Surrogate-model predictions

ML-estimated r²SCAN+rVV10 run on Fm-3m Au(110) on Pm-3m PbTiO3(100) (remark: this method failed a lab check: work of separation) finished: W_sep = 0.9 J/m^2
ML-estimated r²SCAN+rVV10 run on Sc5Si3(10-10) on top of UO3(110) (remark: this method failed a lab check: work of separation) finished: W_sep = 3.22 J/m^2
ML-estimated r²SCAN+rVV10 run on P6/mmm VB2(10-12) on Pm-3m ThRh3(100) finished: W_sep = 5.8 J/m^2
ML-estimated r²SCAN+rVV10 run on Cmcm Zr3AlN(001) on Fm-3m Li2O(111) (remark: this method failed a lab check: work of separation) finished: W_sep = 1.22 J/m^2